Approximate values from a learned model for possibly hypothetical materials

| Crystal | Space group | Method | Mean atomic volume [Å³ per atom] |
|---|---|---|---|
| Ba4O10Ti3 | I41/a | ML-HSE | 13.9 |